Machine-learning estimates, not calculations

| Crystal | Functional | Remark | Work of separation [J m⁻²] |
|---|---|---|---|
| SrGa4 (112) grown on SiC (100) (F-43m) | ML-predicted r2SCAN+rVV10 | this method failed a lab check: work of separation | 2.98 |
| Os (0001) grown on NbAs (001) | ML-predicted r2SCAN+rVV10 | - | 5.47 |
| In (110) grown on MgCu2 (110) | ML-predicted r2SCAN+rVV10 | - | 2.13 |
| SrAs (10-10) grown on BaBiO3 (10-1) | ML-predicted r2SCAN+rVV10 | - | 2.09 |
| Cu3NbSe4 (100) grown on CaGeN2 (001) | ML-predicted r2SCAN+rVV10 | - | 1.08 |
| Pd (100) grown on PrOI (001) | ML-predicted r2SCAN+rVV10 | this method failed a lab check: work of separation | 0.74 |
| ZrSi (010) grown on Na (100) | ML-predicted r2SCAN+rVV10 | - | 0.96 |
| NaInSe2 (01-12) grown on Sr4P2O (101) | ML-predicted r2SCAN+rVV10 | - | 0.56 |
| PtCoO2 (0001) grown on BaSnF6 (11-20) | ML-predicted r2SCAN+rVV10 | this method failed a lab check: work of separation | 1.1 |
| Pb (100) grown on YGe3 (001) | ML-predicted r2SCAN+rVV10 | - | 1.14 |
| Pm-3m TlCl(100) on Fm-3m NaCl(110) | ML-predicted r2SCAN+rVV10 | - | 0.25 |
| P6/mmm BaAg5(0001) on P-3m1 MgBr2(0001) | ML-predicted r2SCAN+rVV10 | this method failed a lab check: work of separation | 0.38 |